Neural-network predictions for real and hypothetical materials:

When the KPrTe2(0001)/gallium arsenide (110) interface is calculated with ML-r²SCAN+rVV10 with HSE06 band edges (remark: 4f levels left out), the conduction band step from GaAs to KPrTe2 is 1.63 eV.
When Pm-3m BaSnO3(110) on P-3m1 BaMg2As2(0001) is calculated with ML-r²SCAN+rVV10 with HSE06 band edges, the conduction band step from BaMg2As2 to BaSnO3 is -1.88 eV.
When the potassium sulfide (111)/niobium pentoxide (100) interface is calculated with ML-r²SCAN+rVV10 with HSE06 band edges, the conduction band step from Nb2O5 to K2S is 2.21 eV.
We ran ML-r²SCAN+rVV10 with HSE06 band edges on Fm-3m MgO(100) on R-3m Th3N4(0001), fit 2 and found that its conduction band step from Th3N4 to MgO is 2.23 eV.
We ran ML-r²SCAN+rVV10 with HSE06 band edges on the barium peroxide (001)/KPrO2(10-14) interface, fit 2 (remark: 4f levels left out) and found that its conduction band step from KPrO2 to BaO2 is -1.38 eV.
We ran ML-r²SCAN+rVV10 with HSE06 band edges on the trigonal silica(10-10)/indium oxyfluoride (100) interface and found that its conduction band step from InOF to SiO2 is 4.36 eV.
We ran ML-r²SCAN+rVV10 with HSE06 band edges on the Sb2TeSe2(0001)/hexagonal cadmium sulfide (0001)A interface and found that its conduction band step from CdS to Sb2TeSe2 is -1.09 eV.
We ran ML-r²SCAN+rVV10 with HSE06 band edges on C2/m As2Te3(001) on P3121 Te(10-10) and found that its conduction band step from Te to As2Te3 is 0.13 eV.
When the AsS2(100)/tungsten diselenide (0001) interface is calculated with ML-r²SCAN+rVV10 with HSE06 band edges, the conduction band step from WSe2 to AsS2 is -0.22 eV.
When F-43m AlP(110) on P42/nmc ZrO2(001) is calculated with ML-r²SCAN+rVV10 with HSE06 band edges, the conduction band step from ZrO2 to AlP is -0.15 eV.
When the silver cobalt oxide (0001)/beryllium sulfide (111)A interface, fit 2 is calculated with ML-r²SCAN+rVV10 with HSE06 band edges, the conduction band step from BeS to AgCoO2 is 0.08 eV.
We ran ML-r²SCAN+rVV10 with HSE06 band edges on the strontium pyroniobate (010)/lanthanum gallate (100) interface and found that its conduction band step from LaGaO3 to Sr2Nb2O7 is -2.01 eV.